Neural-network predictions for materials that may not exist (not simulated directly)

cubic IrZr2Si3 (P213), iridium–silicon anti-site defect pair, charge: 0 by ML-r²SCAN -> defect formation energy E_form of a closely spaced antisite pair 1.64 eV
In(001)–1L TiS3 interface by ML-r2SCAN+rVV10 with HSE06 band edges (remark: this method failed a lab check) -> Schottky barrier height for electrons 0.19 eV
monoclinic AuGeTeO6 (C2/c) by ML-r²SCAN -> B0 109 GPa
trigonal Fe2Tl3Cl9 (P-3m1) by ML-HSE -> high-frequency relative permittivity 4.29